## amorphous SiO2/HfO2 with a mixed-oxide dipole layer (75% W, 25% Te)
ML-r²SCAN results
remark: a learned potential made the glass; this method failed a lab check; the HfO2 is largely crystalline
threshold shift: -0.541 V

## amorphous SiO2/HfO2 with a mixed-oxide dipole layer (75% Sc, 25% Ge)
ML-r²SCAN results
remark: a learned potential made the glass; this method failed a lab check; the HfO2 is largely crystalline
threshold shift: -0.119 V

## amorphous SiO2/HfO2 with a mixed-oxide dipole layer (75% Lu, 25% Cs)
ML-r²SCAN results
remark: a learned potential made the glass; this method failed a lab check; the HfO2 is largely crystalline
threshold shift: -0.626 V

## a-SiO2/a-HfO2 (oxide layer: 50% Ca + 50% Tl, 10.9×10¹⁴ cations/cm²)
ML-r²SCAN results
remark: a learned potential made the glass; this method failed a lab check; the HfO2 is largely crystalline
threshold shift: -1.025 V

## a-SiO2/a-HfO2 (oxide layer: 50% P + 50% La, 3.6×10¹⁴ cations/cm²)
ML-r²SCAN results
remark: a learned potential made the glass; this method failed a lab check; the HfO2 is largely crystalline
threshold shift: -0.494 V

## amorphous SiO2/HfO2 with a mixed-oxide dipole layer (75% Y, 25% Gd)
ML-r²SCAN results
remark: a learned potential made the glass; this method failed a lab check; the HfO2 is largely crystalline
threshold shift: -0.410 V

## amorphous SiO2/HfO2 with a mixed-oxide dipole layer (75% P, 25% Sr)
ML-r²SCAN results
remark: a learned potential made the glass; this method failed a lab check; the HfO2 is largely crystalline
threshold shift: -0.615 V

## amorphous SiO2/HfO2 with an oxide layer of 75% U and 25% Al
ML-r²SCAN results
remark: a learned potential made the glass; this method failed a lab check; the HfO2 is largely crystalline
threshold shift: -0.115 V